Neural-network predictions for possibly hypothetical materials

ML-HSE06 gives KCeTe4 (space group P4/nbm) an electronic permittivity of 7.70. ML-r²SCAN gives monoclinic RbZnH2Se2O6Br (space group P2/c, monoclinic) an electronic permittivity of 2.90. ML-r²SCAN gives monoclinic NiAl2MgO5 (space group Cc, monoclinic) an electronic permittivity of 3.49. ML-HSE06 gives monoclinic Cs6U2B6WO21 (space group C2/c, monoclinic) an electronic permittivity of 2.75. ML-r2SCAN and r2SCAN+rVV10 gives monoclinic SiAg5AuSe4S (space group P2_1/c, monoclinic) an electronic permittivity of 8.7. ML-HSE06, on the structure from r2SCAN+rVV10 gives orthorhombic NaAsS2 (space group I2_12_12_1, orthorhombic) an electronic permittivity in HSE06 of 5.14. ML-r²SCAN gives triclinic HfCuO3 (space group P-1, triclinic) an electronic permittivity of 5.36. ML-HSE06 gives Bi2(SCl3)2(SCl4) (space group C2/c) an electronic permittivity of 3.78. ML-r2SCAN and HSE06 gives monoclinic PdOsAl4Li2O12 (space group P2_1/c, monoclinic) an electronic permittivity of 5.32. ML-HSE06 gives SrAl2O4 (space group P21/c) an electronic permittivity of 2.72. ML-LDA gives monoclinic La2NaKS4O16 (space group P2_1/m, monoclinic) an electronic permittivity of 2.77. ML-r²SCAN predicts that tetragonal Al2CdSiP4 (space group I-42m, tetragonal) has an electronic permittivity by r2SCAN of 8.4. ML-r²SCAN predicts that Ba2CaWN4 (space group Pmn21) has an electronic permittivity of 5.07. ML-r²SCAN gives AgBr (space group P63/mmc) an electronic permittivity of 4.52. ML-r2SCAN and r2SCAN+rVV10 gives tetragonal SnLa2CaK2Te7 (space group I-42m, tetragonal) an electronic permittivity of 7.26. ML-r²SCAN predicts that monoclinic BaVO6As (space group P2_1/c, monoclinic) has an electronic permittivity of 3.63. ML-r2SCAN+U and HSE06 predicts that monoclinic Ti6Mg2O13 (space group C2/m, monoclinic) has an electronic permittivity of 5.40. ML-HSE06 predicts that triclinic AgRb2SbF6 (space group P1, triclinic) has an electronic permittivity of 2.39. ML-r2SCAN+U and HSE06 predicts that monoclinic ReNiAsO7 (space group P2_1/m, monoclinic) has an electronic permittivity of 3.58. ML-r²SCAN gives orthorhombic Ag2SiTe2Se (space group Cmc2_1, orthorhombic) an electronic permittivity of 9.8. ML-r²SCAN gives cubic ZnCa3O4 (space group P-43m, cubic) an electronic permittivity of 3.26. ML-r²SCAN gives orthorhombic InLaSe3 (space group Pnma, orthorhombic) an electronic permittivity by r2SCAN of 9.9. ML-HSE06 gives LiAg23S8F8 (space group P1) an electronic permittivity of 6.08. ML-r2SCAN0 gives triclinic IrReWBa2Cs3O12 (space group P-1, triclinic) an electronic permittivity of 3.52. ML-r2SCAN and HSE06 gives tetragonal ScMgLiF6 (space group P4_2nm, tetragonal) an electronic permittivity of 2.07. ML-HSE06, on the structure from r2SCAN predicts that triclinic U2Zr3Lu4Cl8O14 (space group P1, triclinic) has an electronic permittivity in HSE06 of 3.58. ML-HSE06 predicts that triclinic BeBaBr2Cl2O12 (space group P-1, triclinic) has an electronic permittivity of 2.63. ML-HSE06, on the structure from r2SCAN+U predicts that CeNi16Si7O32 (space group P-43m) has an electronic permittivity of 4.06. ML-r²SCAN predicts that monoclinic Na3BPtN4 (space group Cm, monoclinic) has an electronic permittivity of 6.57. ML-HSE06 gives monoclinic Ta2NiO6 (space group C2/c, monoclinic) an electronic permittivity of 4.39. ML-HSE06 gives monoclinic VTiZnLiN4 (space group Pc, monoclinic) an electronic permittivity of 6.78.